Machine-learning estimates, not calculations

Pnma ZrGe(010) deposited on Fm-3m Co2FeAl(111) by surrogate r2SCAN+rVV10 → work of separation W_sep 3.98 J m⁻²
R-3m PdCoO2(01-15) on I4/mmm In(101) by surrogate r2SCAN+rVV10 → work of separation W_sep 2.6 J m⁻²